1. InAs(110)/PdCu interface: ML-r²SCAN with HSE06 band edges (remark: this method failed a lab check) electron barrier -0.37 eV
2. amorphous Nb₁₅.₈Al₁₃.₂Ti₃.₉O₆₇.₁: ML-r²SCAN+rVV10 (remark: a learned potential made the glass) formation energy -3.03 eV/atom
3. Ru(0001)/YAlO₃(010): ML-r²SCAN+rVV10 with HSE06 band edges electron barrier 4.05 eV
4. tetragonal Sr₂BaO₂Cl₂ in I4/mmm: ML-r²SCAN (remark: without LO-TO splitting) highest zone-center phonon 407 cm⁻¹